formula; space group; theory; intrinsic resistivity at 300 K [μΩ·cm]
tetragonal Pt2CuIn; P4/mmm, no. 123; ML-r²SCAN; 7.5
hexagonal WRu3; P-6m2, no. 187; ML-PBEsol+SOC; 17.0
cubic Ba6PdAu; F-43m, no. 216; ML-PBEsol; 79
tetragonal Ni3PtZn4; I4/mmm, no. 139; ML-r²SCAN; 4.14